Calculated results with some random noise added

{"compound": "α-aluminium oxide", "space_group": "R-3c, rhombohedral", "system": "complex formed by magnesium at the aluminum position and the aluminum vacancy", "method": "approximate HSE06", "remark": "Mg_Al–v_Al(-4) may not be converged; Mg_Al–v_Al can rearrange into a lower defect; v_Al can rearrange into a lower defect", "association energy (EF at midgap, > 0 is attractive) [eV]": -1.32}
{"compound": "hexagonal lanthanum(III) oxide", "space_group": "P-3m1, trigonal", "system": "complex formed by aluminum at the lanthanum position and hafnium at the lanthanum position", "method": "approximate HSE06", "remark": "a level of Hf_La(0) may be missing", "association energy (Al(La)^{-} + Hf(La)^{0} ⇌ (Al(La)–Hf(La))^{-}, > 0 is attractive) [eV]": 0.18}
{"compound": "baddeleyite-type hafnium dioxide", "system": "complex formed by carbon at the oxygen position and calcium at the hafnium position", "method": "approximate HSE06", "remark": "the host may rearrange around C_O–Ca_Hf(+4); the host may rearrange around C_O(+6); C_O(+6) may not be converged", "association energy (C(O)^{6+} + Ca(Hf)^{2-} ⇌ (C(O)–Ca(Hf))^{4+}, > 0 is attractive) [eV]": 3.6}
{"compound": "cubic boron nitride", "system": "complex formed by beryllium at the boron position and sulfur at the nitrogen position", "method": "approximate HSE06", "association energy (neutral defects, > 0 is attractive) [eV]": 6.78}